Note: every value here is a machine-learned estimate of the named method's result; none was calculated or measured. Some random noise has been added.

Using ML-r2SCAN, we find that the work of separation for palladium(111) on WC-ended ζ-Fe2N-type ditungsten carbide (110) with 1.0e15 C atoms per square centimetre between them (remark: not checked against measurements) is 2.26 J/m^2.
If you need the work of adhesion (energy per area to part the interface into relaxed surfaces, leaving the impurity where the energy is lower) for an overlayer of tantalum(110) on B-type pentoxide-type tantalum pentoxide (100) with H at a coverage of 1 ML at the buried interface (remark: this method failed a lab check: a work of adhesion's change between two substrates), ML-r2SCAN+rVV10 gives 1.2 J/m^2.
Evaluating the binding energy (positive if they attract) (between neutral defects) for the Cu_{Ge}–Se_{Ge} pair in Ge with ML-HSE06 gives 1.89 eV.
Question: For the antimony(0001)/MnP-type nickel monosilicide (111) boundary decorated with H impurities at 1.1e15 cm⁻² (remark: not checked against measurements), what is the relaxed separation energy per unit area in ML-r2SCAN? Answer: about 0.2 J/m^2.
The entry for the ruthenium–zinc complex (Ru$_\text{i}$–Zn$_\text{Ge}$) in diamond-cubic germanium (Fd$\bar{3}$m, No. 227) records the ML-HSE06 E$_{bind}$ (neutral defects, energy cost of separating the pair) as 1.5 eV.
For the lead(001)/Ti-ended 211 MAX-type Ti$_{2}$AlC(0001) interface after the addition of a sheet density of 1.0e15 O atoms per cm² (remark: not checked against measurements), the relaxed work of separation (impurity left on the energetically preferred surface) expected from ML-r2SCAN is 0.1 J/m^2.
For a cluster of three Sn and one Zn substituted next to a vacancy in Si, the overall cluster binding energy (all species neutral, positive when more stable than the fully separated parts) at the ML-HSE06 level of theory is 4.45 eV.
